At the ML-r²SCAN+U level, MnO₆RhTi (space group P3̄1c, No. 163) shows a predicted band gap of 0.0 eV. According to ML-r²SCAN, As₆Au₁₂Pr₃Th₂Zr (space group P4/mmm, No. 123) (remark: 4f levels left out) has a predicted band gap of 0.0 eV.